Surrogate-model predictions

[ML-predicted DFT-HSE06] molybdenite (MoS2) in P63/mmc, potassium–fluorine complex (K_{i}–F_{S}): pair binding energy (F_{S}^{0} + K_{i}^{1+} → (F_{S}–K_{i})^{1+}, energy cost of separating the pair) = 0.19 eV
[surrogate DFT-HSE06] diamond-cubic Ge, selenium–bismuth complex (Se_{Ge}–Bi_{Ge}): pair binding energy (Bi_{Ge}^{1+} + Se_{Ge}^{2+} → (Bi_{Ge}–Se_{Ge})^{3+}, energy cost of separating the pair) = -0.58 eV
[ML-estimated DFT-HSE06] HfZrO4 in Pc, Ag on Hf's site next to B on Zr's site, an ordered alloy: pair binding energy (Ag_{Hf}^{0} + B_{Zr}^{0} → (Ag_{Hf}–B_{Zr})^{0}, energy cost of separating the pair) = 1.42 eV
[ML-predicted DFT-HSE06] sinoite (Si2N2O), fluorine–indium complex (F_{i}–In_{Si}) (remark: shallow levels aren't counted): (2-/1-) defect level above the top of the valence band = 2.14 eV
[surrogate DFT-HSE06] tetragonal SrTiO3, pair made of phosphorus replacing titanium and potassium replacing titanium: pair binding energy (K_{Ti}^{1+} + P_{Ti}^{1+} → (K_{Ti}–P_{Ti})^{2+}, energy cost of separating the pair) = 0.62 eV
[ML-predicted DFT-HSE06] alpha-quartz SiO2 in P3221, As on O's site next to a vacancy of Si (remark: shallow levels aren't counted): (1+/2+) defect level above the top of the valence band = 1.72 eV
[ML-estimated DFT-HSE06] h-BN in P63/mmc, Ti on B's site next to interstitial Li: pair binding energy (Ti_{B}^{1-} + Li_{i}^{0} → (Ti_{B}–Li_{i})^{1-}, energy cost of separating the pair) = 1.98 eV
[ML-estimated DFT-HSE06] bixbyite In2O3 in Ia-3, calcium–carbon complex (Ca_{In}–C_{In}): pair binding energy (Fermi level at the host's own trapped hole's level, energy cost of separating the pair) = 0.94 eV
[ML-estimated DFT-r2SCAN] corundum Al2O3 in R-3c, interstitial iron diffusion, +1 charge state: migration barrier = 2.74 eV
[ML-DFT-HSE06] C-type Sc2O3, chlorine–selenium complex (Cl_{i}–Se_{O}): pair binding energy (Se_{O}^{0} + Cl_{i}^{1+} → (Se_{O}–Cl_{i})^{1+}, energy cost of separating the pair) = 0.53 eV
[surrogate DFT-r2SCAN] rocksalt TiC in Fm-3m, titanium-vacancy-assisted migration of titanium-site chromium: migration barrier = 4.74 eV
[ML-estimated DFT-HSE06] C in Fd-3m, vanadium in an interstitial position paired with a native carbon interstitial: pair binding energy (C_{i}^{0} + vanadium_{i}^{1+} → (C_{i}–vanadium_{i})^{1+}, energy cost of separating the pair) = 4.74 eV